ML estimates (not calculations):

non-crystalline Ca-Ta-O (cation ratio Ca:Ta = 90:10); ML-r2SCAN+rVV10 (remark: a learned potential made the glass); density 3.56 g/cm³
non-crystalline Te-S-Zr (12 at.% S and 11 at.% Zr, balance Te); ML-r2SCAN+rVV10 (remark: a learned potential made the glass); density 5.33 g/cm³
amorphous Co59Ba25Sr16 oxide; ML-r2SCAN+rVV10 (remark: a learned potential made the glass); density 5.25 g/cm³
non-crystalline Se-Sb-As (41 at.% Sb and 13 at.% As, balance Se); ML-r2SCAN+rVV10 (remark: a learned potential made the glass); density 5.30 g/cm³
amorphous Ge18As23Se46Mg13; ML-r2SCAN+rVV10 (remark: a learned potential made the glass); density 4.33 g/cm³
non-crystalline tantalum titanium oxide (Ta0.53Ti0.47O2.265); ML-r2SCAN+rVV10 (remark: a learned potential made the glass); density 6.16 g/cm³
a-Ni-Co-B (20 at.% Co and 18 at.% B, balance Ni); ML-r²SCAN (remark: a learned potential made the glass); density 8.48 g/cm³
a-Fe-P-Ni-C (17 at.% P, 13 at.% Ni and 8 at.% C, balance Fe); ML-r²SCAN (remark: a learned potential made the glass); density 7.18 g/cm³
a-Fe-B-Si (31 at.% B and 6 at.% Si, balance Fe); ML-r²SCAN (remark: a learned potential made the glass); density 6.88 g/cm³
amorphous Sb70Zn30 oxide; ML-r2SCAN+rVV10 (remark: a learned potential made the glass); density 5.93 g/cm³
non-crystalline aluminum zirconium titanium silicon oxide (Al0.63Zr0.17Ti0.13Si0.07O1.685); ML-r2SCAN+rVV10 (remark: a learned potential made the glass); density 3.68 g/cm³
amorphous Al22Ag11Se38Sb29; ML-r2SCAN+rVV10 (remark: a learned potential made the glass); density 5.21 g/cm³
non-crystalline Ge-Te-As (34 at.% Te and 21 at.% As, balance Ge); ML-r2SCAN+rVV10 (remark: a learned potential made the glass); density 5.35 g/cm³
non-crystalline Zr-Ga-Se-Si (24 at.% Ga, 22 at.% Se and 13 at.% Si, balance Zr); ML-r2SCAN+rVV10 (remark: a learned potential made the glass); density 5.92 g/cm³
non-crystalline lead hafnium tungsten oxide (Pb0.73Hf0.15W0.12O1.39); ML-r2SCAN+rVV10 (remark: a learned potential made the glass); density 8.26 g/cm³
glassy La–Sc–Hf–O–N (15.9 at.% La, 13.8 at.% Sc, 11 at.% Hf, 45.1 at.% O and 14.2 at.% N); ML-r2SCAN+rVV10 (remark: a learned potential made the glass); density 6.48 g/cm³